Neural-network predictions (not first-principles results).

ML-r2SCAN+rVV10 gives Sr2SiSe4 [Pnma] a bulk modulus B_0 of 35 GPa.